F-43m Li2AgSb(110) on I-42d AgInTe2(110) | ML-r²SCAN+rVV10 with HSE06 band edges | band offset VBM(film) − VBM(substrate): 1.21 eV
glassy Si–La–Ti–O (18.7 at.% Si, 15.4 at.% La, 1.8 at.% Ti and 64.1 at.% O) | an ML model of a learned potential | dens.: 4.26 g/cm3
NdAsO4 in I41/a, S on As's site | an ML model of the study of a defect (r²SCAN+rVV10, against HSE06's band edges) (remark: further charges may be stable) | defect formation energy at mid-gap under the most favorable growth conditions: 0.11 eV
Cs2LiVS4 in Fddd | ML-HSE06 | estimated energy band gap: 2.70 eV
Sr10V5Br3O20F2 in P2 | ML-r2SCAN | εs: 11.6
glassy Hf–Ti–Nb–O (17.6 at.% Hf, 10.4 at.% Ti, 4.6 at.% Nb and 67.4 at.% O) | ML-r²SCAN+rVV10 (remark: a learned potential made the glass) | dens.: 7.07 g/cm3
HfSnO4 in P-421m | ML-r2SCAN | bulk elastic modulus: 217 GPa
hexagonal Ho(0001) contact to zircon-type CaCrO4(110) | ML-r²SCAN+rVV10 with HSE06 band edges (remark: this method failed a lab check; 4f levels left out) | electron barrier height: 0.20 eV
CaAcAgTe3 in P21/m | ML-r²SCAN+rVV10 | CBM effective mass: 0.44 mₑ
glassy SiTeSe (atomic ratio Si:Te:Se = 15:9:76) | ML-r²SCAN+rVV10 (remark: a learned potential made the glass) | formation energy E_f: -0.13 eV/atom
Y3GeS2 (010) in Immm | ML-r2SCAN | surface formation energy: 0.75 J m⁻²
Li3Zn4VS8 in P-4, T = 300 K | ML-r²SCAN+rVV10 | isotope-pure lattice thermal conductivity (LTC): 7.0 W/(m K)
Mn2Al2Fe7Ni7 in Cmmm | ML-r2SCAN | bulk elastic modulus: 172 GPa
Ba2Mg3F10 in C2/m, interstitial Pd, in the growth that favours it most | ML-r²SCAN with HSE06 band edges (remark: further charges may be stable) | formation energy (EF = Eg/2): 3.71 eV
Sn2TeS (30-1) in P21/m | ML-r²SCAN+rVV10 | surface formation energy: 0.30 J m⁻²
TaRuSb in F-43m, Te on Sb's site | ML-r²SCAN with HSE06 band edges (remark: further charges may be stable) | ε(0/+1) − Ev: 1.28 eV
Pa8HfS17 in C2/m | ML-r2SCAN | ΔHf: -1.92 eV/atom
Al0.5625Ga0.4375As/In0.5Al0.375Ga0.125P on GaAs(001) | ML-HSE06 + SOC (remark: this method failed a lab check) | band offset CBM(second layer) − CBM(first layer): -0.15 eV
tetragonal SnO(001) deposited on trigonal ZrSe2(0001) | ML-r²SCAN+rVV10 (remark: this method failed a lab check) | work of separation W_sep: 0.30 J m⁻²
MgPdCu (131) in Amm2 | ML-RPBE | sulfur adsorption energy calculated with the RPBE functional: -1.51 eV
LiCd4As5S12 (110) in P1 | ML-r²SCAN+rVV10 | surface formation energy: 0.45 J m⁻²
chalcopyrite AgInTe2(110)/hexagonal MoTe2(0001) interface | ML-r²SCAN+rVV10 with HSE06 band edges | band offset VBM(film) − VBM(substrate): -0.04 eV
Na2CO3 in P21/m | ML-HSE06 | estimated energy band gap: 6.02 eV
corundum-type Ga2O3(01−12)–NiAl(110) interface | ML-r²SCAN+rVV10 with HSE06 band edges | electron barrier height: 0.92 eV